Surrogate-model predictions

{"formula": "PbI2(0001) deposited on PbTi3O7(001)", "xc": "estimated r²SCAN+rVV10", "W_sep [J/m²]": 0.27}
{"formula": "Fd-3m La2Hf2O7(110) on Fm-3m KF(100)", "xc": "estimated r²SCAN+rVV10", "W_sep [J/m²]": 0.65}
{"formula": "Co2MnGe(110) deposited on Sr2Nb2O7(010)", "xc": "estimated r²SCAN+rVV10", "remark": "this method failed a lab check: work of separation", "W_sep [J/m²]": 1.26}
{"formula": "CaH2(001) deposited on Ba3Nb2O8(0001)", "xc": "estimated r²SCAN+rVV10", "W_sep [J/m²]": 0.65}
{"formula": "monoclinic MoO2(100) deposited on TiO2(110) (P42/mnm)", "xc": "estimated r²SCAN+rVV10", "remark": "this method failed a lab check: work of separation", "W_sep [J/m²]": 1.14}
{"formula": "NbAu2(11-20) deposited on MgGeP2(110)", "xc": "estimated r²SCAN+rVV10", "remark": "this method failed a lab check: work of separation", "W_sep [J/m²]": 2.11}
{"formula": "Ag4SiO4(101) deposited on BaSe3(101)", "xc": "estimated r²SCAN+rVV10", "W_sep [J/m²]": 1.25}
{"formula": "Nb(110) deposited on Pd3Sn(100)", "xc": "estimated r²SCAN+rVV10", "W_sep [J/m²]": 4.77}
{"formula": "Ir3Si4(100) deposited on KMgF3(100)", "xc": "estimated r²SCAN+rVV10", "remark": "this method failed a lab check: work of separation", "W_sep [J/m²]": 0.48}
{"formula": "cubic HfO2(110) deposited on Cs2SnCl6(110)", "xc": "estimated r²SCAN+rVV10", "W_sep [J/m²]": 0.39}
{"formula": "WC(11-20) deposited on Mg4Ta2O9(0001)", "xc": "estimated r²SCAN+rVV10", "remark": "this method failed a lab check: work of separation", "W_sep [J/m²]": 1.51}
{"formula": "Ta3Al2C(100) deposited on In(110)", "xc": "estimated r²SCAN+rVV10", "W_sep [J/m²]": 2.55}
{"formula": "Pd2B(110) deposited on V3Sb(110)", "xc": "estimated r²SCAN+rVV10", "W_sep [J/m²]": 4.14}
{"formula": "Co2FeAl(100) deposited on CuTe(001)", "xc": "estimated r²SCAN+rVV10", "W_sep [J/m²]": 1.99}
{"formula": "CuRhO2(01-12) deposited on cubic CdS(100)", "xc": "estimated r²SCAN+rVV10", "W_sep [J/m²]": 1.29}
{"formula": "Pt(111) on top of KBr(110) (rock salt type)", "xc": "estimated r²SCAN+rVV10", "remark": "this method failed a lab check: a work of adhesion's change between two substrates", "W_sep [J/m²]": 0.63}
{"formula": "Co(0001) on top of Mo2C(111) (ζ-Fe2N type)", "xc": "estimated r²SCAN+rVV10", "remark": "this method has passed no lab check, and failed one on pairs that react", "W_sep [J/m²]": 3.59}
{"formula": "FePt(001) deposited on Os(0001)", "xc": "estimated r²SCAN+rVV10", "W_sep [J/m²]": 5.48}
{"formula": "SrN6(011) deposited on NaHF2(01-12)", "xc": "estimated r²SCAN+rVV10", "W_sep [J/m²]": 0.43}
{"formula": "YB12(110) deposited on CaTi2O4(001)", "xc": "estimated r²SCAN+rVV10", "W_sep [J/m²]": 2.48}
{"formula": "Fd-3m NdPt2(110) on Fd-3m ZrW2(110)", "xc": "estimated r²SCAN+rVV10", "W_sep [J/m²]": 4.87}
{"formula": "ZrIr3(111) deposited on BaMoO3(100)", "xc": "estimated r²SCAN+rVV10", "W_sep [J/m²]": 2.61}
{"formula": "Pd3Te2(010) deposited on SiC(110) (F-43m)", "xc": "estimated r²SCAN+rVV10", "remark": "this method failed a lab check: work of separation", "W_sep [J/m²]": 2.17}
{"formula": "P63mc InN(11-20) on R-3m CuRhO2(01-12)", "xc": "estimated r²SCAN+rVV10", "W_sep [J/m²]": 1.66}